Surrogate-model predictions

Within estimated r2SCAN+rVV10, SiC (110) (F-43m) grown on NaMgF3 (001) (Pnma) is found to have a W_sep of 2.1 J/m2. Within estimated r2SCAN+rVV10, Ru5Si3 (010) (Pbam) grown on VIr3 (100) (Pm-3m) is found to have a W_sep of 5.6 J/m2. Within estimated r2SCAN+rVV10, ThN (100) (Fm-3m) grown on NdB3O6 (10-1) (C2/c) (remark: this method failed a lab check: work of separation) is found to have a W_sep of 1.58 J/m2. Within estimated r2SCAN+rVV10, Pnma Ir2Si(001) on Immm CsO(011) (remark: this method failed a lab check: work of separation) is found to have a W_sep of 0.7 J/m2. Ir (111) (Fm-3m) grown on Ni3Si (111) (Pm-3m) was studied in estimated r2SCAN+rVV10, where its W_sep equals 4.75 J/m2. Sn2S3 (001) (Pnma) grown on BaF2 (111) (Fm-3m) was studied in estimated r2SCAN+rVV10, where its W_sep equals 0.3 J/m2. Within estimated r2SCAN+rVV10, V6C5 (0001) (P3_112) grown on W (111) (Im-3m) is found to have a W_sep of 5.03 J/m2. Within estimated r2SCAN+rVV10, YIr2 (100) (Fd-3m) grown on Ti3AlC2 (0001) (P6_3/mmc) is found to have a W_sep of 4.58 J/m2. Within estimated r2SCAN+rVV10, Ba2CaWO6 (112) (I4/m) grown on ZnSe (110) (F-43m) is found to have a W_sep of 0.87 J/m2. Within estimated r2SCAN+rVV10, RhTe (10-10) (P6_3/mmc) grown on In (110) (I4/mmm) is found to have a W_sep of 1.27 J/m2. Within estimated r2SCAN+rVV10, ZrIr3 (100) (Pm-3m) grown on CuRhO2 (01-12) (R-3m) (remark: this method failed a lab check: work of separation) is found to have a W_sep of 3.24 J/m2. TiSi2 (010) (Cmcm) grown on Sr2ZnN2 (110) (I4/mmm) was studied in estimated r2SCAN+rVV10 (remark: this method failed a lab check: work of separation), where its W_sep equals 2.49 J/m2. Within estimated r2SCAN+rVV10, Hf5Te4 (100) (I4/m) grown on Nb3Pt (110) (Pm-3n) is found to have a W_sep of 2.42 J/m2. Im-3m Cr(100) on Fm-3m BaF2(110) was studied in estimated r2SCAN+rVV10 (remark: this method failed a lab check: work of separation), where its W_sep equals 0.67 J/m2. LuIr2 (110) (Fd-3m) grown on Sr2GeSe4 (010) (Ama2) was studied in estimated r2SCAN+rVV10 (remark: this method failed a lab check: work of separation), where its W_sep equals 1.8 J/m2. Within estimated r2SCAN+rVV10, P63/mmc NiSb(0001) on Pm-3m TaIr3(100) is found to have a W_sep of 4.46 J/m2.